Estimates for ideal, clean interfaces

film of silver sulfate (011) (Fddd) on yttrium platinum antimonide (110) (F4̄3m); ML-predicted r2SCAN+rVV10; work of separation 1.64 J/m²
film of lanthanum dihydride (111) (Fm3̄m) on scandium monotelluride (101̄3) (P6₃/mmc); ML-predicted r2SCAN+rVV10; work of separation 1.32 J/m²
Pnma TiB(001) on P63/mmc PtSn(10-10); ML-predicted r2SCAN+rVV10; work of separation 2.74 J/m²
Im-3m Fe(110) on I4/m XeIF7(001); ML-predicted r2SCAN+rVV10 (remark: this method failed a lab check: work of separation); work of separation 0.95 J/m²
film of titanium monoxide (201̄) (C2/m) on zirconium dihydride (101) (I4/mmm); ML-predicted r2SCAN+rVV10; work of separation 2.02 J/m²
Al(111) on ScB2(10−11) (aluminium diboride structure); ML-predicted r2SCAN+rVV10 (remark: this method has passed no lab check, and failed one on pairs that react); work of separation 2.32 J/m²
F-43m InAs(110) on P63/mmc K3Bi(10-10); ML-predicted r2SCAN+rVV10; work of separation 0.49 J/m²
film of PtTe (0001) (R3̄m) on niobium nitride (101̄1) (P6̄m2); ML-predicted r2SCAN+rVV10; work of separation 2.11 J/m²